Estimates, from a fitted model

# ML-estimated heat of formation [eV/at.]; ML-estimated mean atomic volume [Å³]; ML-estimated modulus of rigidity [GPa]; ML-estimated bulk modulus [GPa]
SmCo3H3O6 = -1.71 9.8 40.4 100
HfAl1.32Zn1.68 = -0.44 16.6 75 109
CuTiO3 (copper titanate) = -2.30 11.0 51 90
K3 N13 Sr3 Ta6 = -1.21 15.2 73 118
Br4 Li1 Tl1 (No. 14) = -0.97 31 5.9 13.8
Br5 O1 (No. 15) = -0.12 30 4.58 8.3
Hg4 O7 V2 = -1.46 14.9 24.2 76
I6 La1 Na3 = -1.56 40 6.3 13.1
Ba3 O13 Pb5 Pd2 = -1.58 15.5 42.2 101
Ce2 Cr1 N3 = -1.56 13.5 88 161
RbBrF4 (rubidium tetrafluorobromate(III)) = -1.68 18.9 7.1 14.8
Ir2Se3 (iridium(III) selenide) = -0.37 18.2 64 133
Ag1 Ta1 = 0.16 17.4 62 164
InCl3 = -1.40 27 7.8 13.4
IrB = -0.23 10.3 91 281
N6 O1 = 0.54 13.6 4.18 8.1